formula	space group	case	theory	isotopically pure lattice thermal conductivity [W/(m K)]
rhombohedral BiRbS$_2$	R-3m	300 K	ML-r2SCAN+rVV10	1.69
monoclinic Na$_2$S$_3$Sn	C2/m	300 K	ML-r2SCAN meta-GGA	2.14